compound  space group  method  ρ0λ along the best axis [×10⁻¹⁶ Ω m²]
Sc8Te4Se3Sb  C2/m, No. 12  ML-r2SCAN  18.1
As2Te  C2/m, No. 12  ML-r2SCAN+rVV10  10.4
V3CuPd2Pt15  C2/m, No. 12  ML-r2SCAN  11.7
MnFe6Co5  Cmmm, No. 65  ML-r2SCAN  11.3
Ni5Pt4Au  P4/mmm, No. 123  ML-r2SCAN  6.35
Sr2La4Fe3Sb9Pd12  P-4m2, No. 115  ML-r2SCAN  25.2
Sr6ZnIn3  P21/m  ML-r2SCAN  55.0
YGaSiPd3Rh3  Immm, No. 71  ML-r2SCAN  14.5
CaCuBN  P4/nmm, No. 129  ML-r2SCAN  13.2
Y2Zr2GaBi  I4mm  ML-r2SCAN  17.3
Ca3Sc4Be3Co4  P6_3/mmc, No. 194  ML-r2SCAN  24.0
Y2Zn6Ru9W9  P-62m, No. 189  ML-r2SCAN  15.6